Machine-learning estimates for real and hypothetical materials.

compound & space group & theory & surface formation energy [J/m2] \\
\hline
Ca$_3$NbGe$_8$(12$\bar{3}$2) surface & #155 & ML-r2SCAN & 0.77 \\
V$_2$Te$_3$(001) surface & #12 & ML-r2SCAN+D4 & 0.22 \\